# Values estimated by a neural network for real and hypothetical materials

* LiAu2Sc2 [P4/nmm]: ML-r2SCAN+rVV10 reflectance (650 nm) 58 %